Estimated by a model fitted to DFT

Task: estimate the ML-estimated HSE result for a pair made of a Mn interstitial defect and a vanadium interstitial defect in diamond cubic silicon (remark: shallow levels aren't counted).
Answer: (+1/0) level relative to the valence band maximum 0.79 eV

Q: What does ML-predicted HSE06 give for one Mn atom in place of a host Al atom directly beside a single O vacancy in α-Al2O3 (R-3c) (remark: shallow levels aren't counted)?
A: The location of ε(0/-1) above the valence band edge is 4.78 eV.

Q: What does ML-HSE06 give for one B atom in place of a host Si atom paired with substitutional C on the Si site at nearest-neighbour distance in beta-Si3N4 (P63/m) (remark: shallow levels aren't counted)?
A: The +1/0 level, VBM-referenced is 0.42 eV.

Task: estimate the ML-estimated HSE06 result for the nearest-neighbour configuration of a single Sc atom replacing Si and substitutional Be on the C site in 4H-SiC (remark: shallow levels aren't counted).
Answer: -1/-2 thermodynamic level (from VBM) 1.97 eV